Surrogate-model predictions

β-gallium(III) oxide (space group C2/m, No. 12), Br incorporated on the O sublattice complexed with Br incorporated on the O sublattice (BrO–BrO) by ML-HSE06 hybrid DFT -> binding energy (positive if they attract) (between neutral defects) -0.32 eV
rutile germania, As diffusing interstitially, charge state +1 by estimated r2SCAN meta-GGA -> migration barrier 0.93 eV
beta-silicon nitride, S incorporated on the N sublattice complexed with Ti incorporated on the Si sublattice (SN–TiSi) by ML-predicted HSE06 hybrid DFT -> binding energy (positive if they attract) (between neutral defects) 2.29 eV
monoclinic hafnia (space group P2_1/c, No. 14), Mg incorporated on the Hf sublattice complexed with P incorporated on the O sublattice (MgHf–PO) by surrogate HSE06 hybrid DFT -> binding energy (positive if they attract) (Mg_Hf(-2) + P_O(+3) → Mg_Hf–P_O(+1)) 2.98 eV
diamond cubic silicon (space group Fd-3m, No. 227), Pt substitutional complexed with the Ni interstitial (Pt(Si)–Ni(i)) by ML-HSE06 hybrid DFT -> binding energy (positive if they attract) (between neutral defects) 0.53 eV
ZB indium phosphide, Ti incorporated on the In sublattice complexed with the H interstitial (Ti(In)–H(i)) by ML-estimated HSE06 hybrid DFT (remark: shallow levels aren't counted) -> transition level above valence band (+2/+1) 0.57 eV
rocksalt magnesium oxide, N diffusing interstitially, charge state +3 by surrogate r2SCAN meta-GGA -> migration barrier 1.36 eV
4H-SiC (space group P63mc), Al on C's site next to O on C's site by ML-predicted HSE06 hybrid DFT -> binding energy (positive if they attract) (Al_C(-1) + O_C(0) → Al_C–O_C(-1)) 1.12 eV
diamond-cubic Ge (space group Fd-3m), C on Ge's site next to Zn on Ge's site by ML-HSE06 hybrid DFT -> binding energy (positive if they attract) (between neutral defects) 0.4 eV
wurtzite gallium nitride (space group P6_3mc, No. 186), C incorporated on the Ga sublattice complexed with F incorporated on the N sublattice (CGa–FN) by ML-HSE06 hybrid DFT (remark: shallow levels aren't counted) -> transition level above valence band (+1/0) 3.17 eV
α-aluminum oxide (space group R-3c, No. 167), La incorporated on the Al sublattice complexed with Sr incorporated on the Al sublattice (LaAl–SrAl) by ML-HSE06 hybrid DFT -> binding energy (positive if they attract) (between neutral defects) 0.63 eV
tetragonal STO (space group I4/mcm, No. 140), Nb incorporated on the Sr sublattice complexed with the Cu interstitial (Nb(Sr)–Cu(i)) by ML-HSE06 hybrid DFT -> binding energy (positive if they attract) (Nb_Sr(+3) + Cu_i(+1) → Nb_Sr–Cu_i(+4)) 0.39 eV
Si2N2O (space group Cmc21), Ca on Si's site next to F on N's site by estimated HSE06 hybrid DFT (remark: shallow levels aren't counted) -> transition level below conduction band (+1/0) 5.34 eV
monoclinic InGaZnO4 (IGZO) (space group P2/m, No. 10), Fe incorporated on the In sublattice complexed with W incorporated on the Zn sublattice (FeIn–WZn), ordered mixed crystal by estimated HSE06 hybrid DFT (remark: shallow levels aren't counted) -> transition level above valence band (+1/0) 2.95 eV
fluorite-type calcium fluoride, Br diffusing interstitially, charge state +3 by surrogate HSE06 hybrid DFT -> migration barrier 1.93 eV
rutile SnO2 (space group P42/mnm), N on O's site next to interstitial N by ML-estimated HSE06 hybrid DFT (remark: shallow levels aren't counted) -> transition level below conduction band (+4/+2) 2.46 eV
zincblende zinc telluride, v(Te)-mediated Br(Te) diffusion, charge state -1 by ML-estimated HSE06 hybrid DFT -> migration barrier 2.2 eV
alpha-quartz SiO2 (space group P3221), Al on Si's site next to I on O's site by surrogate HSE06 hybrid DFT -> binding energy (positive if they attract) (Al_Si(0) + I_O(+2) → Al_Si–I_O(+2)) 2.87 eV
C (space group Fd-3m), Si on C's site next to interstitial Li by estimated HSE06 hybrid DFT -> binding energy (positive if they attract) (Si_C(0) + Li_i(+1) → Si_C–Li_i(+1)) 0.22 eV
cubic BN (boron nitride) (space group F-43m, No. 216), C incorporated on the B sublattice complexed with Mg incorporated on the B sublattice (CB–MgB) by surrogate HSE06 hybrid DFT -> binding energy (positive if they attract) (C_B(+1) + Mg_B(0) → C_B–Mg_B(+1)) 0.67 eV
bixbyite yttria, P diffusing interstitially, charge state +3 by surrogate r2SCAN meta-GGA -> migration barrier 1.84 eV